Estimates for ideal, clean interfaces

formula; theory; remark; work of separation [J/m²]
hexagonal LaCu₂ (0001) covered by cubic HfB₁₂ (100); ML-r2SCAN+rVV10; -; 3.44
orthorhombic Cs₂P₃ (100) covered by cubic Co (100); ML-r2SCAN+rVV10; this method failed a lab check: work of separation; 1.22
tetragonal MnPt (001) covered by cubic ZrRh₃ (111); ML-r2SCAN+rVV10; -; 4.22
cubic Rb₂Se (110) covered by cubic NaBr (100); ML-r2SCAN+rVV10; -; 0.28
P-3m1 PtSe2(0001) on Fm-3m GdSb(100); ML-r2SCAN+rVV10; -; 1.18
hexagonal Ti₂AlN (0001) covered by cubic YPt₂ (110); ML-r2SCAN+rVV10; -; 4.55
cubic Co₂FeAl (111) covered by tetragonal WSi₂ (110); ML-r2SCAN+rVV10; -; 4.27
rhombohedral Ba₃V₂O₈ (0001) covered by cubic Mg₂GeO₄ (111); ML-r2SCAN+rVV10; -; 2
orthorhombic Zr₂Se (100) covered by orthorhombic ZrGe (010); ML-r2SCAN+rVV10; -; 1.79
cubic NdPt₂ (110) covered by tetragonal IrO₂ (100); ML-r2SCAN+rVV10; -; 3.87
ZrO₂ (101) (tetragonal zirconia structure) with an Al₃Sc (111) overlayer; ML-r2SCAN+rVV10; this method failed a lab check: a work of adhesion's change between two substrates; 1.22
Pm-3m ThRh3(100) on P6222 TaGe2(0001); ML-r2SCAN+rVV10; -; 4.54
Li(110) on Na2O(111) (antifluorite structure); ML-r2SCAN+rVV10; this method failed a lab check: a work of adhesion's change between two substrates; 0.62
tetragonal Cu₂ZnSnS₄ (001) covered by cubic ScB₁₂ (100); ML-r2SCAN+rVV10; this method failed a lab check: work of separation; 1.82
I4/mcm TiSb2(101) on Fm-3m CaTe(100); ML-r2SCAN+rVV10; this method failed a lab check: work of separation; 0.67
cubic NaBr (100) covered by trigonal CaZn₂As₂ (10-11); ML-r2SCAN+rVV10; -; 0.39